Estimated by a model fitted to DFT

[ML-predicted HSE06] quartz-type GeO2, nearest-neighbour configuration of O on the Ge sublattice and Li at a site normally held by Ge (remark: shallow levels aren't counted): -2/-3 thermodynamic level (from VBM) = 3.96 eV
[estimated HSE06] α-quartz SiO2, complex of a Br atom occupying an O site and a C_O substitution: energy gain upon Br_O(+1) + C_O(+2) → Br_O–C_O(+3) = -0.6 eV
[ML-r2SCAN] bcc Mo, substitutional Zn on the Mo sublattice diffusing with a Mo vacancy: migration barrier = 1.49 eV
[ML-predicted HSE06] monoclinic HfO2, nearest-neighbour pair of the P-on-Hf substitution and Lu occupying one Hf site (remark: shallow levels aren't counted): transition level above valence band (+1/0) = 0.56 eV
[ML-predicted HSE06] bixbyite In2O3, Te_O substitution beside fluorine at an oxygen site: binding energy of the neutral pair = 0.31 eV
[estimated HSE06] beta-Si3N4, substitutional C on the Si site directly beside Ga substituting for Si: binding energy for C_Si(0) + Ga_Si(0) → C_Si–Ga_Si(0) = 0.93 eV
[ML-estimated HSE06] InGaZnO4 [P2/m], 1NN complex of Na on the In sublattice with Al substituting for Zn, an ordered alloy (remark: shallow levels aren't counted): E(+1/0) − E_VBM = 0.26 eV
[surrogate HSE06] fluorite CaF2, Se in interstitial configuration [+2]: migration barrier = 1.58 eV